Estimates for ideal, clean interfaces

film of PaAs₂(001) on KZnF₃(100) by ML-predicted r2SCAN+rVV10 (remark: this method failed a lab check: work of separation) -> interface separation energy 1.16 J/m²
film of HfSiO₄(110) on PbClF(001) by ML-predicted r2SCAN+rVV10 -> interface separation energy 0.31 J/m²